Machine-learning estimates, not calculations

P on O's site next to interstitial Co in HfO2 (Pca21) was studied in surrogate HSE06, where its binding energy (positive if they attract) (P_O(-1) + Co_i(0) → P_O–Co_i(-1)) equals 0.59 eV. O-site F complexed with O-site Se (FO–SeO) in hexagonal germanium dioxide was studied in estimated HSE06, where its binding energy (positive if they attract) (between neutral defects) equals 0.63 eV. Within ML-estimated HSE06, an interstitial Li atom complexed with an interstitial Na atom (Liᵢ–Naᵢ) in alpha-quartz silica (remark: shallow levels aren't counted) is found to have a transition level above valence band (+2/0) of 5.12 eV. Al-site In complexed with an interstitial H atom (In_Al–Hᵢ) in aluminum nitride was studied in ML-HSE06, where its binding energy (positive if they attract) (In_Al(0) + H_i(+1) → In_Al–H_i(+1)) equals 0.16 eV. Substitutional Lu complexed with an interstitial Mn atom (Lu_Si–Mnᵢ) in silicon was studied in estimated HSE06 (remark: shallow levels aren't counted), where its transition level below conduction band (+2/+1) equals 0.96 eV. Diffusion of interstitial Hf in monoclinic zirconia (P2₁/c) (monoclinic, 3+ charge state) was studied in ML-estimated r2SCAN, where its migration barrier equals 2.35 eV. Be on In's site next to Sr on Ga's site in CuAu-I ordered InGaAs2 (P-4m2) (an ordered alloy) was studied in ML-estimated HSE06, where its binding energy (positive if they attract) (Fermi level at the valence band's top) equals 0.69 eV. Si-site N complexed with Ge-site Sn (NSi–SnGe) in zinc-blende Si₀.₅Ge₀.₅ (ordered alloy structure) was studied in ML-HSE06 (remark: shallow levels aren't counted), where its transition level above valence band (0/-1) equals 0.73 eV. Within estimated HSE06, a Bi-vacancy complex (BiGe–VGe) in germanium is found to have a binding energy (positive if they attract) (Bi_Ge(+1) + v_Ge(-2) → Bi_Ge–v_Ge(-1)) of 1.48 eV. Migration of the Ru_C–V_C pair in cubic silicon carbide (F4̄3m) (3C, neutral charge state) was studied in estimated r2SCAN, where its migration barrier equals 5.07 eV. Al-site Be complexed with Al-site Ti (BeAl–TiAl) in α-alumina (R3̄c) was studied in estimated HSE06, where its binding energy (positive if they attract) (Be_Al(-1) + Ti_Al(0) → Be_Al–Ti_Al(-1)) equals 0.21 eV. Ga-site Nb complexed with an interstitial Cl atom (Nb_Ga–Clᵢ) in gallium arsenide was studied in ML-estimated HSE06, where its binding energy (positive if they attract) (between neutral defects) equals 0.9 eV. W migration by the interstitial mechanism in Ga2O3 (C2/m) (β-phase, charge +2) was studied in ML-estimated r2SCAN, where its migration barrier equals 1.28 eV. Within surrogate HSE06, Ga-site Mg complexed with an interstitial Mn atom (Mg_Ga–Mnᵢ) in gallium nitride is found to have a binding energy (positive if they attract) (Mg_Ga(-1) + Mn_i(+1) → Mg_Ga–Mn_i(0)) of 0.92 eV. Mg on Cd's site next to interstitial O in zinc-blende CdTe (F-43m) was studied in surrogate HSE06, where its binding energy (positive if they attract) (Fermi level at the valence band's top) equals 0.24 eV. An interstitial vanadium atom complexed with an interstitial vanadium atom in diamond (carbon) was studied in surrogate HSE06, where its binding energy (positive if they attract) (vanadium_i(+2) + vanadium_i(+2) → vanadium_i–vanadium_i(+4)) equals -1.64 eV. Within surrogate HSE06, Zr-site As complexed with Zr-site W (AsZr–WZr) in monoclinic ordered Hf₀.₅Zr₀.₅O₂ (Pc) (ordered alloy structure) is found to have a binding energy (positive if they attract) (As_Zr(+1) + W_Zr(0) → As_Zr–W_Zr(+1)) of 0.4 eV. O-site S complexed with the Cu self-interstitial (S_O–Cuᵢ) in cubic cuprous oxide (Pn3̄m) was studied in surrogate HSE06, where its binding energy (positive if they attract) (S_O(0) + Cu_i(+1) → S_O–Cu_i(+1)) equals 0.29 eV. Ti-site Cd complexed with Sr-site La (CdTi–LaSr) in antiferrodistortive strontium titanate was studied in surrogate HSE06, where its binding energy (positive if they attract) (between neutral defects) equals 2.52 eV. Within surrogate HSE06, La-site Ag complexed with La-site Be (AgLa–BeLa) in rhombohedral lanthanum aluminate is found to have a binding energy (positive if they attract) (Ag_La(0) + Be_La(+2) → Ag_La–Be_La(+2)) of 0.84 eV. La on Si's site next to O on N's site in beta-Si3N4 (P63/m) was studied in ML-HSE06 (remark: shallow levels aren't counted), where its transition level above valence band (+1/0) equals 0.48 eV. Antisite In on the O sublattice complexed with an interstitial F atom (In_O–Fᵢ) in bixbyite indium oxide (Ia3̄) was studied in ML-HSE06, where its binding energy (positive if they attract) (In_O(+3) + F_i(-1) → In_O–F_i(+2)) equals 1.89 eV. Mg-site Na complexed with an interstitial C atom (Na_Mg–Cᵢ) in magnesium oxide was studied in ML-estimated HSE06, where its binding energy (positive if they attract) (Na_Mg(-1) + C_i(+4) → Na_Mg–C_i(+3)) equals 2.25 eV. Within ML-predicted HSE06, As-site Cl complexed with B-site Mg (ClAs–MgB) in cubic boron arsenide is found to have a binding energy (positive if they attract) (Cl_As(0) + Mg_B(-1) → Cl_As–Mg_B(-1)) of 1.22 eV.